ML-DFT-r2SCAN gives Nb2Se3 deposited on Ge(110) an interfacial energy σ of 0.88 J m-2.